Estimates for ideal, clean interfaces

compound, functional, remark, work of separation [J/m²]
Im-3m Mo(111) on Fd-3m YIr2(100), ML-estimated r²SCAN+rVV10, -, 4.38
P-6m2 WC(10-11) on Pnma HfSi(001), ML-estimated r²SCAN+rVV10, -, 3.7
rutile-type iridium oxide (110) covered by tetragonal cobalt distannide (101), ML-estimated r²SCAN+rVV10, -, 2.08
anosovite-type tantalum(V) nitride (110) covered by trigonal Ho2O2Se(0001), ML-estimated r²SCAN+rVV10, -, 1.4
cubic niobium monoxide (110) covered by tetragonal Ta2Ni(110), ML-estimated r²SCAN+rVV10, -, 4.15
rhombohedral Ca2PI(10-14) covered by CrB-type nickel monoboride (010), ML-estimated r²SCAN+rVV10, this method failed a lab check: work of separation, 1
Mn5Si3-type pentatitanium trisilicide (10-10) covered by hexagonal Ti2GaC(0001), ML-estimated r²SCAN+rVV10, -, 4.51
orthorhombic iron monoboride (001) covered by cubic nickel monoaluminide (110), ML-estimated r²SCAN+rVV10, -, 2.9
bct indium(101) covered by hexagonal Sc5Si3(0001), ML-estimated r²SCAN+rVV10, -, 2.05
tetragonal Rb2HgO2(001) covered by NaCl-type lithium iodide (110), ML-estimated r²SCAN+rVV10, -, 0.36
cubic barium magnesium tungstate (111) covered by hexagonal BaAg5(0001), ML-estimated r²SCAN+rVV10, this method failed a lab check: work of separation, 1.58
Pm-3m NbRh3(100) on P63/mmc Zr2InN(0001), ML-estimated r²SCAN+rVV10, -, 5.55
magnesium(0001)/anti-CdI2-structured tantalum hemicarbide (0001), ML-estimated r²SCAN+rVV10, "this method has passed no lab check, and failed one on pairs that react", 3.09
monoclinic yttrium niobate (010) covered by rhombohedral bismuth telluride (0001), ML-estimated r²SCAN+rVV10, -, 0.27
B1 lithium fluoride (100) covered by tetragonal tungsten monoboride (001), ML-estimated r²SCAN+rVV10, this method failed a lab check: work of separation, 0.26
cubic calcium sulfide (100) covered by hexagonal Ti2GaC(0001), ML-estimated r²SCAN+rVV10, this method failed a lab check: work of separation, 1.36
rhombohedral Sr3P2O8(01-12) covered by hexagonal Ti2AlC(0001), ML-estimated r²SCAN+rVV10, this method failed a lab check: work of separation, 1.35
cubic potassium hexachlorostannate (110) covered by fcc copper(110), ML-estimated r²SCAN+rVV10, this method failed a lab check: work of separation, 1.01
α-Ti3SiC2(0001) covered by body-centered cubic tungsten(111), ML-estimated r²SCAN+rVV10, -, 4.46
cubic ScPd3(100) covered by 3C-Ag(111), ML-estimated r²SCAN+rVV10, -, 2.75
hexagonal tungsten carbide (10-10) covered by orthorhombic cobalt digermanide (110), ML-estimated r²SCAN+rVV10, -, 3.55
tetragonal scandium vanadate (100) covered by orthorhombic Ti3B4(001), ML-estimated r²SCAN+rVV10, this method failed a lab check: work of separation, 2.25
cubic zinc selenide (110) covered by cubic LaPb3(110), ML-estimated r²SCAN+rVV10, this method failed a lab check: work of separation, 0.74
cubic indium phosphide (110) covered by cubic hafnium dodecaboride (110), ML-estimated r²SCAN+rVV10, this method failed a lab check: work of separation, 2.23
tetragonal copper aluminum disulfide (101) covered by cubic strontium fluoride (110), ML-estimated r²SCAN+rVV10, -, 0.84
Fm-3m VN(100) on Pm-3m ZrRh3(111), ML-estimated r²SCAN+rVV10, -, 2.64
tetragonal Hf3Si2(110) covered by cubic cobalt disilicide (111), ML-estimated r²SCAN+rVV10, -, 4.42
rhombohedral Bi3Se4(0001) covered by orthorhombic BiTi8O7(010), ML-estimated r²SCAN+rVV10, -, 0.72
silica(101) (I-42d) covered by hexagonal BaAg5(0001), ML-estimated r²SCAN+rVV10, this method failed a lab check: work of separation, 2.02
R-3 BiI3(01-12) on P-43m Cu3NbS4(110), ML-estimated r²SCAN+rVV10, -, 0.62
P-43m Cu3NbS4(110) on R-3 ZnSnF6(01-12), ML-estimated r²SCAN+rVV10, -, 0.54
Fm-3m Rh(100) on Fm-3m RbF(100), ML-estimated r²SCAN+rVV10, this method failed a lab check: work of separation, 0.43